ML estimates

[ML-r²SCAN] LaRh3S6 in P21/m: isotope-pure κ_ph at room temperature, averaged over directions (BTE, r2SCAN) = 6 W/(m K)
[ML-r²SCAN] Zr8U7Nb7Co3B43 in R3m, no. 160: ħω_p (r²SCAN) = 2.3 eV
[ML-r²SCAN] amorphous Co74Sr19Cr7 (remark: a learned potential made the glass): gravimetric density = 6.4 g/cm³
[ML-r²SCAN+rVV10] C3H5P3O2 in Pna21: electron effective mass m* = 3 m_e
[ML-HSE06 with spin-orbit coupling where it matters, averaged at 300 K, over all directions] Mg3Ga4Ag3P3S18 in Pna21, no. 33, carriers: holes: HSE06 mean hole effective mass m_h* = 3 m_e
[ML-r²SCAN+rVV10] Na3Sr(O2)4 in Fmmm: plasma frequency = 1.3 eV
[ML-r²SCAN] MgVIr2 in P4/mmm: modulus of rigidity (G) = 104 GPa
[ML-r²SCAN] Rh in Fm-3m, no. 225, single yttrium impurity atom: solution energy relative to the elemental solute = -1.1 eV
[ML-r²SCAN with HSE06 band edges] ScGaHfO5 (scandium gallium hafnium oxide) in P-1, no. 2, O_i defect (remark: further charges may be stable): (+/0) thermodynamic transition level above the valence band edge = 1.2 eV
[ML-r²SCAN+rVV10] NiSi2(110) contact to WS2 monolayer: unrelaxed work of separation W_sep = 0.4 J m⁻²
[ML-r²SCAN+rVV10] Cd(0001)/TaB(101) interface (remark: this method failed a lab check): work of interfacial separation per unit area = 2.1 J m⁻²
[ML-HSE06, on the structure from r²SCAN+U] Ca2ThTaTi3O11 in P21/m, no. 11: ion-clamped dielectric constant = 5.0
[ML-r²SCAN] Ba2PdPt4As3 (barium palladium platinum arsenide) in P-4m2, no. 115: ΔH_f = -0.8 eV/atom
[ML-r²SCAN, from the Fermi surface] Ca-Pt compound CaPt4 in Im-3m, no. 229: directionally averaged Drude plasma energy = 5.0 eV
[ML-HSE06 + SOC] GaAs0.9375P0.0625/MgSe on InP(110) (remark: this method failed a lab check): valence band offset (GaAs0.9375P0.0625 relative to MgSe) = 2.0 eV
[ML-r²SCAN+rVV10] a-LaGeOxNy (La:Ge = 83:17, O:N = 50:50) (remark: a learned potential made the glass): formation energy per atom (E_form) = -2.3 eV/atom